Estimates for ideal, clean interfaces

| Compound | Method | Remark | Ideal work of separation [J/m²] |
|---|---|---|---|
| C2/m In2Si2O7(010) on R-3m KNdS2(0001) | estimated r2SCAN+rVV10 | - | 0.76 |
| Fm-3m CaSe(100)/P4/nmm BaHI(001) interface | estimated r2SCAN+rVV10 | - | 0.19 |
| P6$_{3}$/mmc Ti$_{3}$Al(10-10)/R-3m Bi$_{2}$GeTe$_{4}$(0001) interface | estimated r2SCAN+rVV10 | this method failed a lab check: work of separation | 2.17 |
| P6$_{3}$/mmc CrSb(10-10)/Fd-3m ZnAl$_{2}$O$_{4}$(110) interface | estimated r2SCAN+rVV10 | this method failed a lab check: work of separation | 1.25 |
| Fm-3m ZrN(100)/Cmcm YGe(010) interface | estimated r2SCAN+rVV10 | - | 1.6 |
| I-42m Ag$_{2}$BaGeS$_{4}$(001)/Fm-3m KCl(100) interface | estimated r2SCAN+rVV10 | - | 0.26 |
| I4/mmm Pt$_{2}$Si(112)/Cmcm CrB(111) interface | estimated r2SCAN+rVV10 | - | 3.17 |
| P6/mmm CoSn(0001) on I-42d CuInTe2(001) | estimated r2SCAN+rVV10 | this method failed a lab check: work of separation | 1.93 |
| I4/m Hf5Te4(100) on Cmcm NaAlF4(010) | estimated r2SCAN+rVV10 | this method failed a lab check: work of separation | 0.19 |
| Cmce CoGe$_{2}$(110)/P6/mmm TaB$_{2}$(0001) interface | estimated r2SCAN+rVV10 | - | 4.49 |
| Fm-3m ZrO$_{2}$(110)/Ama2 Sr$_{2}$SnS$_{4}$(100) interface | estimated r2SCAN+rVV10 | - | 0.84 |
| Cmc2$_{1}$ Si$_{2}$N$_{2}$O(110)/Pmc2$_{1}$ AlGaN$_{2}$(010) [wurtzite (10-10)] interface | estimated r2SCAN+rVV10 | - | 1.77 |
| Pm-3m NbIr$_{3}$(111)/R-3m Sb$_{2}$Te$_{3}$(0001) interface | estimated r2SCAN+rVV10 | this method failed a lab check: work of separation | 1.82 |
| Pm-3m LiTl(111)/P2$_{1}$/c MoO$_{2}$(010) interface | estimated r2SCAN+rVV10 | - | 1.36 |
| Fm-3m ScB$_{12}$(111)/Pa-3 RuTe$_{2}$(111) interface | estimated r2SCAN+rVV10 | this method failed a lab check: work of separation | 2.33 |
| I4/mcm Mo5Si3(110) on Pm-3m YbHg(111) | estimated r2SCAN+rVV10 | - | 2.4 |